Predictions of a model fitted to DFT for possibly hypothetical materials.

CuTaW2O8 (C2/c), (010) surface by ML-DFT (r2SCAN) => surface energy σ 0.72 J/m2
Mg2ZrCu (I4/mmm), (100) surface by ML-DFT (r2SCAN) => surface energy σ 1.34 J/m2
barium silver arsenide (Ba5Ag2As) (No. 140), (102) facet by ML-DFT (r2SCAN) => surface energy σ 0.39 J/m2
magnesium beryllium telluride (MgBe7Te8) (No. 36), (010) facet by ML-r2SCAN+rVV10 => surface energy σ 0.45 J/m2
Pd2Mn4ZnGa intermetallic (No. 123), (112) facet by ML-DFT (r2SCAN) => surface energy σ 1.36 J/m2
GdBO3(101) surface (No. 15) by ML-DFT (r2SCAN) => surface energy σ 0.92 J/m2
Cs2SeOF4(131) surface (No. 63) by ML-DFT (r2SCAN) => surface energy σ 0.17 J/m2
Sc4Ti2Co3B18 (Pm), (20-1) surface by ML-DFT (r2SCAN) => surface energy σ 2.54 J/m2